Properties predicted by machine learning for materials that may not exist

Within ML-r²SCAN, a dilute Sn solute in Cr [Im-3m] is found to have a heat of solution with respect to the pure elemental solute of 1.06 eV.

Within ML-r2SCAN+rVV10 with HSE06 band edges, interstitial Li in WO(P2O7) [C2/m] (in the growth that favours it most) (remark: further charges may be stable) is found to have a defect formation energy at mid-gap of -0.78 eV.

Within an ML model of a dielectric-dependent hybrid+SOC, the NaSbO$_{3}$–CaTiO$_{3}$ heterointerface, strained to La$_{0.5}$Y$_{0.5}$Ga$_{0.5}$Sc$_{0.5}$O$_{3}$ (001) (remark: this method failed a lab check) is found to have a valence band lineup (NaSbO$_{3}$ measured from CaTiO$_{3}$) of -0.87 eV.

Within ML-r²SCAN, the (111) surface of Mg$_{6}$SeTe$_{5}$ [C2/m, No. 12] (from the bulk band edges) is found to have an ionisation energy of 5.02 eV.

Within ML-RPBE, the (10-14) surface of MgLaGeBr [R-3m, No. 166] is found to have an E$_{ads}$(O) from RPBE of -0.69 eV.

PdGa on top of GaN (0001) was studied in ML-r²SCAN, where its specific interface energy γ$_{i}$ equals 1.61 J m⁻².

Within ML-r2SCAN+rVV10, a-Si–Al–O–N (25.5 at.% Si, 12 at.% Al, 49.4 at.% O and 13.1 at.% N) (remark: a learned potential made the glass) is found to have a mass density of 2.65 g/cm3.

Within ML-HSE06+SOC, the In$_{0.375}$Al$_{0.625}$As–GaAs$_{0.9375}$P$_{0.0625}$ heterointerface, strained to ZnSe (001) (remark: this method failed a lab check) is found to have a conduction band lineup (GaAs$_{0.9375}$P$_{0.0625}$ measured from In$_{0.375}$Al$_{0.625}$As) of -0.19 eV.

Within ML-r2SCAN+rVV10, tetragonal Ga$_{2}$AsP (100) [zincblende (110)]/tetragonal SnO$_{2}$ (100) (remark: this method failed a lab check) is found to have a work of separation of 1.00 J m⁻².

Co (0001) on BaWO$_{4}$ (001) was studied in ML-r2SCAN+rVV10 with HSE06 band edges, where its electron injection barrier equals 2.02 eV.

Within ML-HSE06, AgIn$_{4}$Al$_{2}$Sb$_{5}$Te$_{2}$ [P-1, No. 2] is found to have a predicted band gap of 0.79 eV.

Within ML-r2SCAN+rVV10 with HSE06 band edges, 1L PtTe$_{2}$ on a Co (0001) electrode (remark: this method failed a lab check) is found to have an electron injection barrier of 0.92 eV.

BiOs$_{2}$Hf$_{3}$ [P4/mmm, No. 123] was studied in ML-r²SCAN, where its free-carrier plasma frequency equals 3.89 eV.

FeKAs$_{2}$O$_{7}$ [P-1, No. 2] was studied in ML-r2SCANh (remark: without LO-TO splitting), where its highest optical phonon frequency at Γ equals 976 cm-1.

Within ML-r2SCAN+rVV10, a-Hf$_{15.2}$Sc$_{13.5}$Ta$_{5.9}$O$_{65.4}$ (remark: a learned potential made the glass) is found to have a formation energy relative to the pure elements of -3.63 eV/atom.

A neutral Sr vacancy defect in Pd$_{2}$SrGe$_{4}$ [C2/m, No. 12] (μ_Sr at the Sr-rich limit) was studied in ML-r²SCAN, where its formation enthalpy equals 3.22 eV.

Interstitial Y in YSF [P4/nmm, No. 129] was studied in ML-r2SCAN with HSE06 band edges (remark: further charges may be stable), where its (+/0) defect level above the top of the valence band equals 2.27 eV.

Within ML-r2SCAN with hybrid band edges, amorphous Nb2Hf2O9 on InGaAs2 (remark: a learned potential made the glass; this method failed a lab check) is found to have a conduction band lineup (Nb$_{2}$Hf$_{2}$O$_{9}$ measured from InGaAs$_{2}$) of 1.85 eV.

Within ML-r²SCAN, Au$_{2}$Pd$_{7}$Y$_{3}$ [R-3m, No. 166] is found to have a modulus of rigidity of 46.7 GPa.

Ca$_{2}$CuAs$_{2}$PPt$_{7}$ [F-43m, No. 216] was studied in ML-r²SCAN, where its modulus of rigidity equals 33.9 GPa.

Within ML-r2SCAN with hybrid band edges, the Ga$_{2}$AsP–amorphous Al$_{0.6}$In$_{0.4}$O$_{1.29}$N$_{0.14}$ interface (remark: a learned potential made the glass; this method failed a lab check) is found to have a conduction band lineup (Al$_{0.6}$In$_{0.4}$O$_{1.29}$N$_{0.14}$ measured from Ga$_{2}$AsP) of -0.43 eV.

Within ML-r²SCAN, Hg3(SbO4)Cl [P213] is found to have an effective mass of a hole (m*$_{h}$) of 5.7 m₀.

Within ML-r2SCAN with HSE06 band edges, TiGa3 on AlGaAs2(110) (remark: this method failed a lab check) is found to have an electron injection barrier of 0.87 eV.

Within ML-HSEsol, Bi$_{2}$YLi$_{3}$S$_{6}$ [C2/m, No. 12] is found to have a predicted band gap of 2.53 eV.